Estimates for ideal, clean interfaces

crystal	theory	remark	separation work [J m-2]
rhombohedral RbSmSe2 (0001)/rhombohedral MgAl2Se4 (0001) stack	ML-estimated r2SCAN+rVV10	-	0.19
hexagonal SrPd5 (11-21)/triclinic Te3SeO8 (001) stack	ML-estimated r2SCAN+rVV10	this method failed a lab check: work of separation	0.88
cubic FeNi3 (100)/cubic YIr2 (110) stack	ML-estimated r2SCAN+rVV10	-	4
Im-3m Cr(100) on I4/mmm K2HgO2(001)	ML-estimated r2SCAN+rVV10	this method failed a lab check: work of separation	0.28
Fm-3m Au(111) on Pna21 LiB3O5(100)	ML-estimated r2SCAN+rVV10	this method failed a lab check: work of separation	0.55
rutile IrO2 (110)/orthorhombic MgSiN2 (100) stack	ML-estimated r2SCAN+rVV10	this method failed a lab check: work of separation	2.57
orthorhombic Ba2PdF6 (100)/monoclinic Li3TaO4 (001) stack	ML-estimated r2SCAN+rVV10	-	1.04
P-421c Pd4S(100) on R-3m CdCl2(0001)	ML-estimated r2SCAN+rVV10	this method failed a lab check: work of separation	0.52